Within ML-r2SCAN, CuTaAsO<sub>6</sub> (space group No. 149) is found to have a highest LO frequency of the IR-active modes of 784 cm⁻¹.
Within ML-r2SCAN, Zn<sub>9</sub>CuRh<sub>3</sub> (space group No. 146) is found to have an ε<sub>2</sub>^inter(1.5 eV) of 21.